Surrogate-model predictions

Crystal	Method	Remark	Interfacial work of separation [J m⁻²]
P63/mmc Os(0001) on Pbam Y4C5(110)	ML-estimated r2SCAN+rVV10	-	3.03
defect chalcopyrite ZnIn₂Se₄(100) on a tetragonal InGaP₂(001) [zincblende (100)] substrate	ML-estimated r2SCAN+rVV10	-	0.98
hexagonal Hf₅Ge₃(101̄0) on a rhombohedral NaInS₂(101̄4) substrate	ML-estimated r2SCAN+rVV10	this method failed a lab check: work of separation	2.15
monoclinic Ni₃Sn₄(100) on an α-Th(100) substrate	ML-estimated r2SCAN+rVV10	-	3.37
tetragonal Ta₃B₂(111) on a cubic HoTl(111) substrate	ML-estimated r2SCAN+rVV10	-	3.28
orthorhombic CrB(021) on a cubic ZrRu(110) substrate	ML-estimated r2SCAN+rVV10	-	5.66
cubic TiN(100) on a face-centered cubic Pb(111) substrate	ML-estimated r2SCAN+rVV10	-	0.83
tetragonal TaTe₄(110) on a hexagonal MoTe₂(0001) substrate	ML-estimated r2SCAN+rVV10	this method failed a lab check: work of separation	0.22
P6/mmm YSi2(10-11) on R-3m RbNdSe2(0001)	ML-estimated r2SCAN+rVV10	this method failed a lab check: work of separation	0.26
413 MAX phase AlTi₄N₃(0001) on a hexagonal AuSn(0001) substrate	ML-estimated r2SCAN+rVV10	-	3.67
orthorhombic NiFe₂O₄(100) [spinel (110)] on an orthorhombic LaLuO₃(100) substrate	ML-estimated r2SCAN+rVV10	-	2.94
P21/m ZrTe3(10-1) on Pnma CuSbS2(001)	ML-estimated r2SCAN+rVV10	this method failed a lab check: work of separation	0.41
monoclinic NbSe₃(101̄) on an antifluorite Rh₂P(111) substrate	ML-estimated r2SCAN+rVV10	-	0.97
tetragonal FePt(101) on a rhombohedral LiPb(112̄0) substrate	ML-estimated r2SCAN+rVV10	-	2.08
tetragonal Hf₃Te₂(001) on a monoclinic Pt₆Si₅(001) substrate	ML-estimated r2SCAN+rVV10	-	0.92
P63/mmc Ru(10-11) on Fm-3m Pd(111)	ML-estimated r2SCAN+rVV10	-	4.91